Estimated by a model fitted to DFT

Hf0.5Zr0.5O2 in hafnia's polar orthorhombic form, with Hf and Zr in alternate (001) planes, In at a Zr site beside Cu substituting for Zr / estimated HSE06 / binding energy evaluated at the conduction band's bottom: -0.22 eV
quartz (SiO2) [P3221], Zn_Si-O_i complex / surrogate HSE06 / reaction energy gain for Zn_Si(+1) + O_i(+1) → Zn_Si–O_i(+2): 1.91 eV